Machine-learning estimates for real and hypothetical materials (not simulated directly):

Task: estimate the ML-DD-RSH-CAM result for the $\mathrm{V_{As}}$ defect in As$_{2}$Cu$_{7}$La$_{2}$O$_{14}$P$_{2}$ (space group I4$_{1}$/a, #88) (remark: further charges may be stable).
Answer: E(+1/0) - E$_{VBM}$ 1.0 eV